Estimated by a model fitted to DFT

Within surrogate r2SCAN+rVV10, Pm-3m LuMg(110)/Pm-3m NbIr3(100) is found to have an interface separation energy of 4.82 J/m².
Within surrogate r2SCAN+rVV10, Fm-3m Ni(100)/R-3c Al2O3(0001) (remark: this method failed a lab check: work of separation) is found to have an interface separation energy of 1.52 J/m².